| crystal | symmetry | method | threshold energy for direct absorption of 1 per micrometer [eV] |
|---|---|---|---|
| SnMnHgSe₃ | Cmcm | ML-r2SCAN shifted to the HSE06 gap | 1.44 |
| LaNiAgBO₅ | P1̄ | ML-r2SCAN shifted to the HSE06 gap | 1.49 |
| CuPdGaSe₃ | P2₁2₁2₁ | ML-r2SCAN shifted to the HSE06 gap | 1.12 |
| Ca2PbO4 | Pbam | ML-r2SCAN shifted to the HSE06 gap | 3.34 |
| K2NaIrI6 | R-3 | ML-r2SCAN+rVV10 shifted to the HSE06 gap | 2.78 |
| C5H3N3OS | C2/c | ML-r2SCAN shifted to the HSE06 gap | 3.55 |
| Sr₃Te₂Se | P3̄m1 | ML-r2SCAN+rVV10 shifted to the HSE06 gap | 3.27 |
| Ca2SrNpBr8 | P2/m | ML-r2SCAN+rVV10 shifted to the HSE06 gap | 2.26 |
| Rb₂Tm₂HfS₆ | C2/m | ML-r2SCAN+rVV10 shifted to the HSE06 gap | 3.72 |
| CuFeSc2O5 | R-3c | ML-r2SCAN shifted to the HSE06 gap | 2.44 |
| Ba₃Sr₃Mn₂Sn₄O₁₈ | P1̄ | ML-r2SCAN+U shifted to the HSE06 gap | 2.61 |
| K₅FrI₆ | C2/m | ML-r2SCAN+rVV10 shifted to the HSE06 gap | 4.93 |
| Si2PuO6 | P-1 | ML-r2SCAN shifted to the HSE06 gap | 3.50 |
| ZrNF | P4/nmm | ML-r2SCAN+rVV10 shifted to the HSE06 gap | 3.31 |
| C₁₀H₁₆IN₃S₃ | P1̄ | ML-r2SCAN+rVV10 shifted to the HSE06 gap | 3.57 |
| BiCdSe₂Cl | C2/m | ML-r2SCAN shifted to the HSE06 gap | 2.35 |